Crystal  Symmetry  System  Method  Remark  Result
In0.5Al0.125Ga0.375As/In0.5Al0.5As0.875Sb0.125 heterojunction, (110) orientation, at the in-plane lattice constant of GaSb  -  -  ML-HSE06 + spin-orbit coupling  this method failed a lab check  barrier height for electrons going from In0.5Al0.125Ga0.375As to In0.5Al0.5As0.875Sb0.125 0.4 eV
LaS on AlGaN2(0001)  -  -  ML-r2SCAN  -  specific interfacial energy 1.2 J m⁻²
BiLi2SbO6  P2/c  -  ML-r2SCAN  -  low-frequency dielectric constant 13
Pt2Ga3 on GaSb(001)  -  -  ML-r2SCAN  -  specific interfacial energy 0.6 J m⁻²
CaK2I4  C2/m  -  ML-HSE06  -  predicted band gap 4.7 eV
CaZn3O4  Cm  interstitial Zn, in the growth that favours it most  ML-r2SCAN with HSE06 band edges  further charges may be stable  formation energy with the Fermi level at midgap -0.6 eV
non-crystalline Hf0.63Ti0.28Ta0.09O2.045  -  -  ML-r2SCAN  a learned potential made the glass  zero-frequency dielectric constant 21
HgCu4Zn8Mg3Se16  I-42m  Cu–Zn antisite pair, charge: 0  ML-r2SCAN  -  close anti-site pair energy -0.1 eV
Nb2CaO6  P21/c  -  ML-r2SCAN  -  average electron effective mass 2.1 m0
SrF2 (111) with a Pb (111) overlayer  -  -  ML-r2SCAN+rVV10 with HSE06 band edges  -  n-type Schottky barrier height 3.4 eV
amorphous Al42Y29Si24Ti5 oxide  -  -  an ML model of a learned potential  -  density 3.5 g/cm³
monolayer MoSSe (Se side down) on Cd(10-10)  -  -  ML-r2SCAN+rVV10 with HSE06 band edges  this method failed a lab check  n-type Schottky barrier height 0.7 eV
SiC2Se2O6F6  P-3m1  -  ML-r2SCAN+rVV10  -  predicted band gap 4.3 eV
Al-terminated Ta2AlC (0001) with an Os (0001) overlayer  -  -  ML-r2SCAN+rVV10  this method failed a lab check  ideal work of separation 4.9 J m⁻²
PtS  P42/m  H interstitial  an ML model of the study of a defect (r2SCAN, against HSE06's band edges)  further charges may be stable  defect formation energy E_f (E_F at midgap, most favorable chemical potentials) 0.7 eV
C10H14FN5O5  P21  (001) surface  ML-r2SCAN  -  ionization energy 6.1 eV
MoSn2Se5  P21/c  -  ML-r2SCAN  -  shear elastic modulus 8 GPa
BL La2NbI2  -  -  ML-r2SCAN+rVV10  this method failed a lab check  W_sep 0.26 J m⁻²
amorphous SiO2/HfO2 with an oxide layer of 50% In and 50% Sc  -  -  ML-r2SCAN  a learned potential made the glass; this method failed a lab check; the HfO2 is largely crystalline  ΔV_th -0.12 V
ZnBeMg3K2Te6  C2/c  -  ML-r2SCAN  -  average electron effective mass 0.4 m0
SnHg2GeP4 (101) surface  I-4  -  ML-r2SCAN  -  specific surface energy 0.6 J m⁻²
amorphous Fe61Zr39 oxide  -  -  ML-r2SCAN  a learned potential made the glass  zero-frequency dielectric constant 19
Hg0.3125Cd0.6875Te/Zn0.3125Cd0.6875Te on CdTe(001)  -  -  ML-HSE06 + spin-orbit coupling  this method failed a lab check  barrier height for electrons going from Hg0.3125Cd0.6875Te to Zn0.3125Cd0.6875Te 0.5 eV
Ga4InAl3Te12  P21  -  ML-r2SCAN+rVV10  -  hole effective mass 0.9 m0
non-crystalline Ge53S27Se15Si5  -  -  ML-r2SCAN+rVV10  a learned potential made the glass  tensile modulus 42 GPa
monolayer SnS on NiAl(110)  -  -  ML-r2SCAN+rVV10  -  W_ad (unrelaxed) 1.1 J m⁻²
BeTm2Si3  Fmmm  -  ML-r2SCAN  -  K_0 106 GPa
InHf3C2 MAX phase (10-10) surface  -  -  ML-r2SCAN  -  specific surface energy 2.0 J m⁻²
film of AlRe on a-HfO2  -  -  ML-r2SCAN  a learned potential made the glass; this method failed a lab check  Φ_m,eff 3.6 eV
Fm-3m K2Te (111) contacted by P42/mnm TaO2 (110), lattice match 2  -  -  ML-r2SCAN+rVV10 with HSE06 band edges  this method failed a lab check  n-type Schottky barrier height 0.9 eV
P6/mmm YCu5 (10-10) on P4/mmm Ca3BN3 (110)  -  -  ML-r2SCAN+rVV10  this method failed a lab check  ideal work of separation 1.6 J m⁻²
In2Na2GeS6  Fm-3m  -  ML-GW (G0W0@r2SCAN)  -  predicted band gap 2.3 eV